{"compound": "Cd0.25Mg0.75S0.1875Se0.8125/Hg0.1875Zn0.125Cd0.25Mg0.4375S0.75Se0.25 heterojunction, coherently strained to (001)-oriented Zn0.375Cd0.625Se", "method": "ML-HSE06 + spin-orbit coupling", "remark": "this method failed a lab check", "hole barrier from the first layer into the second [eV]": -0.15}